# Learned estimates of DFT results for materials that may not exist

| compound | theory | remark | W_sep [J/m^2] |
|---|---|---|---|
| Na(110)/SrSn(010) interface | ML-r²SCAN+rVV10 | this method failed a lab check | 0.5 |
| NaCl(100)/Zr₃Ge(110) interface, fit 4 | ML-r²SCAN+rVV10 | this method failed a lab check | 0.8 |
| P42/mnm TaO2(100) on P42/mnm SnO2(101) | ML-r²SCAN+rVV10 | this method failed a lab check | 3.5 |
| Fm-3m NbN(100) on C2/m Y2Si2O7(010) | ML-r²SCAN+rVV10 | this method failed a lab check | 1.2 |
| Pnma Ca2Ge(011) on C2/m Ga2O3(100) | ML-r²SCAN+rVV10 | this method failed a lab check | 1.2 |
| I4/mmm ZrH2(101) on I-42d CdGeAs2(100) | ML-r²SCAN+rVV10 | this method failed a lab check | 1.4 |
| F-43m CuI(110) on P3221 SiO2(10-10) | ML-r²SCAN+rVV10 | this method failed a lab check | 0.8 |
| P-4m2 InGaSb2(100) [zincblende (110)] on P-4m2 Ga2AsP(112) [zincblende (110)], fit 3 | ML-r²SCAN+rVV10 | this method failed a lab check | 0.7 |
| Pm-3m CsPbCl3(110) on Fm-3m Li2Te(111), fit 2 | ML-r²SCAN+rVV10 | this method failed a lab check | 0.4 |
| TiC(100)/Pd₃Te₂(110) interface | ML-r²SCAN+rVV10 | this method failed a lab check | 1.7 |
| Pm-3m Na3OCl(100) on P63/mmc MoTe2(0001) | ML-r²SCAN+rVV10 | this method failed a lab check | 0.4 |
| RuSb₂(110)/LiF(100) interface | ML-r²SCAN+rVV10 | this method failed a lab check | 0.3 |
| LiOH(001)/Si₃Ge(210) [diamond structure (310)] interface | ML-r²SCAN+rVV10 | this method failed a lab check | 0.2 |
| Ibam Ti6Ge5(110) on P4/nmm LaCuOS(001), fit 2 | ML-r²SCAN+rVV10 | this method failed a lab check | 2.1 |
| P63/mmc Sm(0001) on P63/mmc BN(0001) | ML-r²SCAN+rVV10 | this method failed a lab check | 0.5 |
| YPt₃(100)/HfN(100) interface | ML-r²SCAN+rVV10 | this method failed a lab check | 4.0 |